Surrogate-model predictions

At the surrogate DFT (r2SCAN) level, Sn migration by the vacancy mechanism in ZrO2 in P42/nmc (tetragonal, on Zr's site, paired with a vacancy of Zr, charge -4) shows a migration barrier of 2.88 eV.

According to surrogate DFT (r2SCAN), Cd migration by the vacancy mechanism in SiC in P63mc (4H, on C's site, paired with a vacancy of C, charge 0) has a migration barrier of 4.24 eV.

According to ML-predicted hybrid DFT (HSE06), O hopping between interstitial positions in diamond-cubic C in #227 (q = +2) has a migration barrier of 4.16 eV.

According to surrogate DFT (r2SCAN), Br migration by the interstitial mechanism in Sc2O3 in Ia-3 (bixbyite, charge +1) has a migration barrier of 1.6 eV.